Output of a DFT surrogate for possibly hypothetical materials (not calculations):

We ran ML-r2SCAN+rVV10 on a-Ge34Te17Se49 (remark: a learned potential made the glass) and found that its mean coordination is 2.7.

When a-Ge27Si11Te62 is calculated with ML-r2SCAN+rVV10 (remark: a learned potential made the glass), the mean coordination is 2.7.

We ran ML-r2SCAN on a-Co16Ti15Si69 (remark: a learned potential made the glass) and found that its mean coordination is 9.3.

When a-Ga39Te48S13 is calculated with ML-r2SCAN+rVV10 (remark: a learned potential made the glass), the mean coordination is 3.2.

We ran ML-r2SCAN+rVV10 on a-Sn22In13Sb19Se46 (remark: a learned potential made the glass) and found that its mean coordination is 3.2.

When a-Sr32Se25S43 is calculated with ML-r2SCAN+rVV10 (remark: a learned potential made the glass), the mean coordination is 4.3.

When a-Sb8Te49S43 is calculated with ML-r2SCAN+rVV10 (remark: a learned potential made the glass), the mean coordination is 2.2.

We ran ML-r2SCAN+rVV10 on a-Si63N37 (at.%, density 2.403 g/cm³) (remark: a learned potential made the glass; the potential biases the coordination) and found that its mean coordination is 3.6.